A fitted model's guesses for real and hypothetical materials (not simulated directly).

We ran ML-r²SCAN+rVV10 on Tl(0001) on HfC(110) (remark: this method failed a lab check) and found that its interface separation energy is 2.1 J m-2.
When amorphous Sb29Ge9Se48S14 is calculated with ML-r2SCAN meta-GGA (remark: a learned potential made the glass), the static dielectric constant ε_0 is 18.
When TiNi3 on GaAs(110) is calculated with ML-r2SCAN meta-GGA, the energy per unit interface area is 1.1 J m-2.
We ran ML-r2SCAN meta-GGA on Ho2Y (R-3m) and found that its formation energy is 0.0 eV/atom.
When glassy Si0.72Al0.21B0.07O1.353N0.338 is calculated with ML-r²SCAN with HSE06's shift (remark: a learned potential made the glass; this method failed a lab check), the predicted Tauc-plot optical bandgap is 5.9 eV.
We ran ML-r2SCAN meta-GGA on glassy Zr60Ge40 (at.%) (remark: a learned potential made the glass) and found that its material density is 6.6 g/cm³.
When Li6Mn2O7 (P-1) is calculated with ML-r²SCAN+U, the modulus of rigidity is 82 GPa.
We ran ML-r2SCAN meta-GGA on SrTi2O5 (C2) (remark: without LO-TO splitting) and found that its highest-frequency Γ mode without LO–TO splitting is 865 cm-1.